Surrogate-model predictions

4H-SiC, H at an interstitial site next to a single Zr atom replacing Si by estimated HSE06 → binding energy (attraction positive) for Zr_Si(0) + H_i(+1) → Zr_Si–H_i(+1) 0.92 eV
polar orthorhombic HfO2, nearest-neighbor pair of W in place of one Hf atom and Cd replacing a Hf atom by surrogate HSE06 → binding energy (positive if they attract) (Cd_Hf(0) + W_Hf(+2) → Cd_Hf–W_Hf(+2)) 0.4 eV